monoclinic NiCaHgF6 (space group C2/m, No. 12) was studied in ML-r2SCAN+U, where its hole effective mass along the c axis equals 6 mₑ. Within ML-r2SCAN+rVV10, GaAgI$_{4}$ (space group I-4) is found to have a hole effective mass along the c axis of 1.4 mₑ. K5SiP3 (space group Pnma) was studied in ML-r2SCAN+rVV10, where its hole effective mass along the c axis equals 6 mₑ. Y$_{3}$Ba$_{3}$NaSi$_{6}$O$_{20}$ (space group Ama2) was studied in ML-r2SCAN, where its hole effective mass along the c axis equals 9 mₑ. Cu$_{3}$Be$_{2}$Si$_{3}$F$_{7}$ (space group R-3m) was studied in ML-r2SCAN, where its hole effective mass along the c axis equals 11 mₑ. Al$_{2}$Ho$_{3}$Y$_{3}$O$_{12}$ (space group Cmc2$_{1}$) was studied in ML-r2SCAN, where its hole effective mass along the c axis equals 3 mₑ. Within ML-r2SCAN, BaRa2MoN4 (space group P21/m) is found to have a hole effective mass along the c axis of 3 mₑ. Within ML-r2SCAN+rVV10, dipotassium diselenide (space group P2$_{1}$2$_{1}$2$_{1}$) is found to have a hole effective mass along the c axis of 2.7 mₑ. cesium tetrathiomolybdate (space group Pnma) was studied in ML-r2SCAN+rVV10, where its hole effective mass along the c axis equals 5 mₑ. ThLaN$_{2}$Cl (space group P4/m) was studied in ML-r2SCAN+rVV10, where its hole effective mass along the c axis equals 2.6 mₑ. Mn$_{3}$Mg$_{2}$O$_{8}$ (space group Pmn2$_{1}$) was studied in ML-r2SCAN+U, where its hole effective mass along the c axis equals 7 mₑ. Fr3Bi (space group P-3c1) was studied in ML-r2SCAN+rVV10, where its hole effective mass along the c axis equals 2.1 mₑ. BiSb$_{7}$H$_{8}$S$_{8}$F$_{16}$ (space group P-3m1) was studied in ML-r2SCAN+rVV10, where its hole effective mass along the c axis equals 4 mₑ. rubidium hexafluorostannate (space group P4$_{2}$/mnm) was studied in ML-r2SCAN, where its hole effective mass along the c axis equals 16 mₑ. AgSc$_{2}$O$_{6}$P (space group C2/c) was studied in ML-r2SCAN+rVV10, where its hole effective mass along the c axis equals 4 mₑ. SnRbCsBrCl$_{5}$ (space group Imm2) was studied in ML-r2SCAN, where its hole effective mass along the c axis equals 4 mₑ.